Predictions of a model fitted to DFT for known or invented materials

We ran ML-HSE06 + spin-orbit coupling on the GaSb/In$_{0.4375}$Ga$_{0.5625}$As$_{0.375}$Sb$_{0.625}$ heterojunction, pseudomorphic on Al$_{0.0625}$Ga$_{0.9375}$Sb(110) and found that its predicted energy gap of the first layer is 0.6 eV.
We ran ML-HSE06 + spin-orbit coupling on the GaAs/In$_{0.1875}$Ga$_{0.8125}$As$_{0.1875}$Sb$_{0.8125}$ heterojunction, pseudomorphic on InP(110) and found that its predicted energy gap of the first layer is 0.52 eV.
When the Al$_{0.6875}$Ga$_{0.3125}$As$_{0.25}$P$_{0.625}$Sb$_{0.125}$/AlP heterojunction, pseudomorphic on GaAs(001) is calculated with ML-HSE06 + spin-orbit coupling, the predicted energy gap of the first layer is 1.7 eV.
When the In$_{0.9375}$Ga$_{0.0625}$As$_{0.875}$Sb$_{0.125}$/InP heterojunction, pseudomorphic on InP(001) is calculated with ML-HSE06 + spin-orbit coupling, the predicted energy gap of the first layer is 0.18 eV.
When the Ge/In$_{x}$Ga$_{1-x}$P (x = 0.125) heterojunction, pseudomorphic on Si(001) is calculated with ML-HSE06 + spin-orbit coupling, the predicted energy gap of the first layer is 0.52 eV.
When InAs/In0.5Al0.1875Ga0.3125P on InAs(001) is calculated with ML-HSE06 + spin-orbit coupling, the predicted energy gap of the first layer is 0.30 eV.
When the AlAs$_{1-x}$P$_{x}$ (x = 0.25)/InP heterojunction, pseudomorphic on Ge(110) is calculated with ML-HSE06 + spin-orbit coupling, the predicted energy gap of the first layer is 2.0 eV.
When the In$_{0.1875}$Ga$_{0.8125}$As$_{0.5625}$P$_{0.4375}$/In$_{0.1875}$Al$_{0.8125}$As$_{0.625}$P$_{0.375}$ heterojunction, pseudomorphic on GaAs(110) is calculated with ML-HSE06 + spin-orbit coupling, the predicted energy gap of the first layer is 1.5 eV.
When In0.0625Al0.25Ga0.6875N/Mg0.3125Cd0.25Zn0.4375O on GaN(0001) is calculated with ML-HSE06 + spin-orbit coupling, the predicted energy gap of the first layer is 3.4 eV.
When In0.9375Ga0.0625As0.9375Sb0.0625/In0.1875Al0.625Ga0.1875Sb on InAs(001) is calculated with ML-HSE06 + spin-orbit coupling, the predicted energy gap of the first layer is 0.20 eV.
When the Si$_{1-x}$Ge$_{x}$ (x = 0.4375)/Si$_{1-x}$Ge$_{x}$ (x = 0.875) heterojunction, pseudomorphic on Ge(001) is calculated with ML-HSE06 + spin-orbit coupling, the predicted energy gap of the first layer is 0.6 eV.
We ran ML-HSE06 + spin-orbit coupling on the InAs/In$_{0.8125}$Al$_{0.1875}$As$_{0.9375}$Sb$_{0.0625}$ heterojunction, pseudomorphic on GaAs(001) and found that its predicted energy gap of the first layer is 0.34 eV.
We ran ML-HSE06 + spin-orbit coupling on the InP/In$_{0.9375}$Ga$_{0.0625}$As$_{0.5625}$P$_{0.4375}$ heterojunction, pseudomorphic on InP(001) and found that its predicted energy gap of the first layer is 1.4 eV.
We ran ML-HSE06 + spin-orbit coupling on the CdSe/GaAs$_{1-x}$Sb$_{x}$ (x = 0.125) heterojunction, pseudomorphic on GaAs(001) and found that its predicted energy gap of the first layer is 1.3 eV.
We ran ML-HSE06 + spin-orbit coupling on In0.4375Ga0.5625P0.1875Sb0.8125/In0.75Ga0.25As0.5625Sb0.4375 on GaSb(001) and found that its predicted energy gap of the first layer is 0.41 eV.
We ran ML-HSE06 + spin-orbit coupling on the In$_{x}$Ga$_{1-x}$As (x = 0.5)/InAs heterojunction, pseudomorphic on GaP$_{0.5}$Sb$_{0.5}$(001) and found that its predicted energy gap of the first layer is 0.7 eV.
We ran ML-HSE06 + spin-orbit coupling on In0.625Al0.375As/In0.3125Al0.0625Ga0.625As on AlAs0.8125P0.1875(001) and found that its predicted energy gap of the first layer is 1.2 eV.
When the In$_{0.375}$Al$_{0.375}$Ga$_{0.25}$As$_{0.8125}$P$_{0.1875}$/Al$_{0.625}$Ga$_{0.375}$As$_{0.25}$Sb$_{0.75}$ heterojunction, pseudomorphic on InP(001) is calculated with ML-HSE06 + spin-orbit coupling, the predicted energy gap of the first layer is 1.3 eV.
We ran ML-HSE06 + spin-orbit coupling on GaAs/Al0.625Ga0.375As on InP(001) and found that its predicted energy gap of the first layer is 0.7 eV.
When the Cd$_{x}$Mg$_{1-x}$Te (x = 0.1875)/CdSe$_{1-x}$Te$_{x}$ (x = 0.4375) heterojunction, pseudomorphic on CdTe(001) is calculated with ML-HSE06 + spin-orbit coupling, the predicted energy gap of the first layer is 2.6 eV.
We ran ML-HSE06 + spin-orbit coupling on the GaP/Al$_{x}$Ga$_{1-x}$P (x = 0.125) heterojunction, pseudomorphic on GaAs$_{0.25}$P$_{0.75}$(110) and found that its predicted energy gap of the first layer is 2.2 eV.
We ran ML-HSE06 + spin-orbit coupling on the ZnO/Hg$_{0.0625}$Cu$_{0.0625}$Zn$_{0.875}$O heterojunction, pseudomorphic on Cd$_{0.125}$Zn$_{0.875}$O(0001) and found that its predicted energy gap of the first layer is 2.5 eV.
We ran ML-HSE06 + spin-orbit coupling on the GaSb/In$_{x}$Al$_{1-x}$P (x = 0.875) heterojunction, pseudomorphic on InP(001) and found that its predicted energy gap of the first layer is 0.6 eV.
When the In$_{x}$Ga$_{1-x}$Sb (x = 0.1875)/Al$_{x}$Ga$_{1-x}$Sb (x = 0.3125) heterojunction, pseudomorphic on GaAs(001) is calculated with ML-HSE06 + spin-orbit coupling, the predicted energy gap of the first layer is 0.34 eV.